Estimates for ideal, clean interfaces

formula & method & remark & work of interfacial separation [J m⁻²] \\
\hline
ScSe (100)/NiB (010) & ML-predicted r²SCAN+rVV10 & - & 1.67 \\
P6/mmm CoSn(20-21) on Pm-3m PdCu3(110) & ML-predicted r²SCAN+rVV10 & - & 2.66 \\
WC (10-10)/TaRu (101) & ML-predicted r²SCAN+rVV10 & - & 5.24 \\
Ti$_{3}$InN (100)/AgAlO$_{2}$ (10-10) & ML-predicted r²SCAN+rVV10 & this method failed a lab check: work of separation & 2.01 \\
Ga (111)/RuAs$_{2}$ (001) & ML-predicted r²SCAN+rVV10 & this method failed a lab check: work of separation & 2.11 \\
HfB$_{12}$ (111)/Pd (111) & ML-predicted r²SCAN+rVV10 & - & 4.9 \\
YSe (100)/NbGe$_{2}$ (10-10) & ML-predicted r²SCAN+rVV10 & - & 1.86 \\
MnIr (110)/CoSi$_{2}$ (110) & ML-predicted r²SCAN+rVV10 & - & 4.54 \\